Every entry in this file is a machine-learned estimate of what the listed functional would return, not a calculated or measured result. Some random noise has been added.

Density functional theory with ML-predicted HSE06 puts the neutral complex binding energy for the nearest-neighbour configuration of a single Zn interstitial and the S_i defect in α-Al2O3 at 3.6 eV.
Method: ML-predicted HSE06; property: neutral-pair binding energy; structure: the centre in Si2N2O (Cmc21) resulting from the capture of an interstitial O atom by the V_Si defect; value: 4.48 eV.
Property: defect binding energy (pair and separate parts all uncharged, positive means bound); system: the Ba_Ti substitutional defect immediately neighbouring a single Au interstitial in tetragonal SrTiO3; ML-predicted HSE06 value: about 1.24 eV.
The entry for a pair of adjacent defects in ZnS comprising one Ca atom in place of a host Zn atom and the Sb-on-S substitution (remark: all defects neutral) records the ML-predicted HSE06 pair binding energy as -0.2 eV.
